Machine-learning estimates, not calculations

| Compound | Theory | Remark | Work of separation [J/m²] |
|---|---|---|---|
| Y(0001) on N-ended Ti3AlN(001) (antiperovskite structure) | surrogate r²SCAN+rVV10 | this method has passed no lab check, and failed one on pairs that react | 2.51 |
| cubic Ir(111) deposited on trigonal TiTe₂(0001) | surrogate r²SCAN+rVV10 | - | 1.64 |
| P63/mmc Hf(0001) on R-3m Y2C(0001) | surrogate r²SCAN+rVV10 | - | 2.63 |
| orthorhombic Zr₃AlN(021) deposited on cubic SrO(100) | surrogate r²SCAN+rVV10 | this method failed a lab check: work of separation | 1.17 |
| tetragonal InBi(001) deposited on orthorhombic Bi₂SiO₅(100) | surrogate r²SCAN+rVV10 | this method failed a lab check: work of separation | 0.31 |
| Pnma Ru4Si3(010) on Im-3m Mo(110) | surrogate r²SCAN+rVV10 | - | 5.07 |
| Sr(111) on Pd-ended PdCoO2(0001) (delafossite structure) | surrogate r²SCAN+rVV10 | this method has passed no lab check, and failed one on pairs that react | 2.93 |
| CsCl-type PrHg(111) deposited on cubic PbTe(110) | surrogate r²SCAN+rVV10 | this method failed a lab check: work of separation | 1.54 |
| hexagonal PtSb(101̄1) deposited on fcc Pt(110) | surrogate r²SCAN+rVV10 | - | 3.32 |
| AlB2-type YSi₂(101̄1) deposited on TaN(101̄1) [P6̄m2] | surrogate r²SCAN+rVV10 | - | 3.32 |
| Pb(111)/CdF₂(111) interface | surrogate r²SCAN+rVV10 | this method failed a lab check: a work of adhesion's change between two substrates | 0.57 |
| trigonal ZrTe₂(0001) deposited on cubic Mo₃Si(111) | surrogate r²SCAN+rVV10 | - | 1.81 |
| I4/mcm W5Si3(100) on Fm-3m SrS(100) | surrogate r²SCAN+rVV10 | this method failed a lab check: work of separation | 1.32 |
| Fm-3m YB12(100) on P63/mmc Hf(0001) | surrogate r²SCAN+rVV10 | - | 5.23 |
| P42/mnm RuO2(110) on F-43m ZnTe(100) | surrogate r²SCAN+rVV10 | this method failed a lab check: work of separation | 0.97 |
| MAX-phase Ti₂AlN(0001) deposited on ferroelectric orthorhombic ZrO₂(100) | surrogate r²SCAN+rVV10 | this method failed a lab check: work of separation | 3.2 |
| cubic ZnSe(110) deposited on marcasite-type OsSb₂(101) | surrogate r²SCAN+rVV10 | - | 0.84 |
| orthorhombic Cu₃Ge(100) deposited on rhombohedral Ga₂O₃(0001) | surrogate r²SCAN+rVV10 | this method failed a lab check: work of separation | 0.98 |
| cubic YB₆(110) deposited on hexagonal LaGa₂(101̄2) | surrogate r²SCAN+rVV10 | - | 2.43 |
| hexagonal NiSb(101̄0) deposited on cubic ScAs(100) | surrogate r²SCAN+rVV10 | - | 0.69 |
| Re(0001)/SrO(110) interface | surrogate r²SCAN+rVV10 | this method failed a lab check: a work of adhesion's change between two substrates | 1.42 |
| tetragonal HfH₂(112) deposited on hexagonal NbN(101̄1) | surrogate r²SCAN+rVV10 | - | 3.18 |
| cubic MgAu(111) deposited on cubic AlP(111)A | surrogate r²SCAN+rVV10 | this method failed a lab check: work of separation | 1.61 |
| cubic LiZn(100) deposited on trigonal IrGe₄(101̄1) | surrogate r²SCAN+rVV10 | - | 1.81 |
| hexagonal Mo₂GaC(0001) deposited on β-W(111) | surrogate r²SCAN+rVV10 | - | 5.6 |
| hexagonal Nb₃Se₄(101̄0) deposited on rhombohedral KLaTe₂(101̄4) | surrogate r²SCAN+rVV10 | this method failed a lab check: work of separation | 0.96 |
| defect chalcopyrite ZnIn₂Te₄(100) deposited on cubic InAs(100) | surrogate r²SCAN+rVV10 | - | 1.28 |
| cubic NbO(100) deposited on tetragonal AlInAs₂(001) [zincblende (100)] | surrogate r²SCAN+rVV10 | this method failed a lab check: work of separation | 1.96 |
| ε-ZnO₂H₂(101) deposited on cubic LiCl(100) | surrogate r²SCAN+rVV10 | - | 0.4 |
| c-BN(100) deposited on tetragonal BaO₂(001) | surrogate r²SCAN+rVV10 | - | 2.57 |
| Fd-3m LiGa(110) on Cc Cu2SiSe3(010) | surrogate r²SCAN+rVV10 | this method failed a lab check: work of separation | 1.22 |
| orthorhombic Ru₅Si₃(110) deposited on cubic Pd₃Sn(110) | surrogate r²SCAN+rVV10 | - | 4.19 |